A fitted model's guesses (not first-principles results):

crystal, space group, functional, result
Mg3AlSn, #11, ML-r²SCAN, width of hyperbolic range 0.000 eV
Y10Sn2PtSe2S5, #6, ML-r²SCAN, width of hyperbolic range 0.000 eV
Zr8Al2CuAg, P4/mmm, ML-r²SCAN, least unscreened plasma energy over polarisations 2.44 eV
TiTaW3Hg, P4/nmm, ML-r²SCAN, permittivity at 633 nm (ε1) 4.5
Y6InTe2S2, Cmc21, ML-r²SCAN, states at Fermi level with spin-orbit coupling 0.473 per eV per atom
OTa3Os4, #123, ML-r²SCAN, net magnetic moment 0.000 μB/atom
ZrCrAs, #189, ML-r²SCAN, reflectance (650 nm) 52.6 %
Cr4PtSiB2, #187, ML-r²SCAN, density 8.40 g/cm³